Estimated by a model fitted to DFT

4H-SiC in P6₃mc, hexagonal, diffusion of silicon-site iodine via silicon vacancies, q = +3 | ML-DFT-HSE06 | migration barrier 6.33 eV
β-Si₃N₄, Ti_Si-Liᵢ complex | estimated DFT-HSE06 | E_b ((Ti_Si–Liᵢ)× formed from Ti_Si′ + Liᵢ•, positive if bound) 1 eV
m-HfO₂, Sc_Hf-Nᵢ complex | ML-estimated DFT-HSE06 (remark: shallow levels aren't counted) | E(+/0) - E_VBM 2.31 eV
rutile (TiO₂), Li_Ti-Sc_Ti complex | ML-estimated DFT-HSE06 | E_b ((Li_Ti–Sc_Ti)′ formed from Li_Ti′ + Sc_Ti×, positive if bound) 0.39 eV
tetragonal ZrO₂ in P4₂/nmc, tetragonal, migration of the chromium interstitial, q = +3 | surrogate DFT-HSE06 | migration barrier 2.23 eV
HfSiO4 in I41/amd, Ge on Hf's site next to N on O's site | ML-DFT-HSE06 | E_b (neutral pair from neutral constituents, positive if bound) 0.64 eV
wurtzite AlN in P6₃mc, hexagonal, V_N-V_N complex | surrogate DFT-HSE06 (remark: shallow levels aren't counted) | E(-/2-) - E_VBM 5.06 eV
cubic BAs, F_As-S_As complex | ML-DFT-HSE06 | E_b (neutral pair from neutral constituents, positive if bound) 1.62 eV
2H-WSe₂, Al_W-Cl_Se complex | estimated DFT-HSE06 (remark: shallow levels aren't counted) | E_CBM - E(-/2-) 0.83 eV
tetragonal rutile SnO₂, complex of interstitial copper and interstitial vanadium | ML-DFT-HSE06 | E_b ((Cuᵢ–vanadiumᵢ)• formed from Cuᵢ• + vanadiumᵢ×, positive if bound) 0.7 eV
diamond-cubic Ge in Fd-3m, cubic, Au_Ge-Fᵢ complex | ML-estimated DFT-HSE06 (remark: shallow levels aren't counted) | E(-/2-) - E_VBM 0.48 eV
diamond cubic Si in Fd-3m, interstitial C next to interstitial Fe | ML-DFT-HSE06 | E_b (Fermi level in the middle of the gap, positive if bound) 1.34 eV
ordered Hf₀.₅Zr₀.₅O₂ in Pc, monoclinic, C_O-Lu_Zr complex, chemically ordered alloy | estimated DFT-HSE06 (remark: shallow levels aren't counted) | acceptor ionization energy (0/-) 3.29 eV
2H-WS₂, N_S-Niᵢ complex | ML-predicted DFT-HSE06 | E_b (neutral pair from neutral constituents, positive if bound) 1.35 eV
MgO in Fm-3m, cubic, Al_Mg-Fᵢ complex | ML-predicted DFT-HSE06 | E_b ((Al_Mg–Fᵢ)•• formed from Al_Mg• + Fᵢ•, positive if bound) -0.33 eV
β-Ga₂O₃, C_Ga-Nᵢ complex | surrogate DFT-HSE06 | E_b ((C_Ga–Nᵢ)•• formed from C_Ga• + Nᵢ•, positive if bound) 1.36 eV